However they are worded, all statements below give machine-learned estimates of the named method's results, not calculations or measurements. Some random noise has been added.

Surrogate HSE06 puts the interstitial trapping energy (energy before capture minus energy after, neutral charge states throughout) for interstitial Ni attached to the S3V complex in Ge at about 1.95 eV.
For an interstitial Zr atom sitting between the NbGe2 film and the Si(110) surface (remark: an idealized interface), the surrogate r2SCAN interface segregation energy (lowest-energy interface site minus semiconductor bulk site) is -3.1 eV.
Surrogate HSE06 pair binding strength (energy by which the neutral pair lies below its separate neutral constituents) for interstitial vanadium paired with substitutional La on the Ge site at nearest-neighbour distance in SiGe: 1.9 eV.
Property: segregation energy (dopant energy at the best interface site minus that inside the semiconductor); system: a single Cr interstitial at the boundary between Si(001) and a film of YZn (remark: an idealized interface); surrogate r2SCAN value: -2.11 eV.
The short answer is that the surrogate HSE06 neutral complex binding energy for one S atom in an interstitial position paired with La occupying one Ge site at nearest-neighbour distance in Ge is 1.8 eV.
For the Ru-on-Si substitution adjacent to substitutional Ag on the Ge site in SiGe, the neutral-pair binding energy at the surrogate HSE06 level of theory is 0.1 eV.
If you need the interfacial work of separation (both surfaces relaxed, impurity retained by the one that binds it more strongly) for Sr-ended cubic perovskite-type SrVO3(001) coated with W(110), with a sheet density of 1.4e15 Cl atoms per cm² at the boundary (remark: this method has passed no lab check, and failed one on pairs that react), surrogate r2SCAN+rVV10 gives 1.9 J/m2.
For a system consisting of the Na-on-Zr substitution with Al on the Zr sublattice as its nearest neighbour in Hf0.5Zr0.5O2 in hafnia's polar orthorhombic form, with Hf and Zr in alternate (001) planes, the surrogate HSE06 neutral-state binding energy is -0.2 eV.
With exchange and correlation described by surrogate HSE06, the binding energy (cost of moving the two defects far apart, all species neutral) for a complex of Sc at an interstitial site and one Co atom in place of a host Ge atom at nearest-neighbour separation in SiGe, ordered as zinc blende (the real alloy is random) is 2.6 eV.
For Cu(111) on rutile-type RuO2(110) with a sheet density of 1.0e15 Cl atoms per cm² trapped beneath the film (remark: this method has passed no lab check, and failed one on pairs that react), surrogate r2SCAN+rVV10 gives the relaxed interfacial work of separation as 0.9 J/m².
For the impurity-modified work of separation for the TiAl(101)-on-HfO2(-111) (baddeleyite structure) interface carrying an amount of B equivalent to 2/3 ML (remark: this method failed a lab check: a work of adhesion's change between two substrates), the surrogate r2SCAN+rVV10 value is about 1.5 J/m².
With exchange and correlation described by surrogate HSE06, the incremental binding energy (separate cluster and interstitial minus the combined complex, all neutral) for a vacancy whose nearest neighbours include two Bi in silicon after capturing an extra Ni atom between lattice sites is 1.9 eV.
Turning to a defect pair in SiGe, ordered as zinc blende (the real alloy is random) with Fe occupying one Si site next to one Fe atom in place of a host Si atom, the surrogate HSE06 pair stabilization energy (energy saved by combining two neutral defects into a neutral complex) amounts to 0.24 eV.
The entry for Ta(110) deposited over C impurities at 7.8e14 cm⁻² on N-ended ε-Fe2N-type Ta2N(-12-11) (remark: this method has passed no lab check, and failed one on pairs that react) records the surrogate r2SCAN+rVV10 relaxed work of adhesion as 4.2 J/m2.
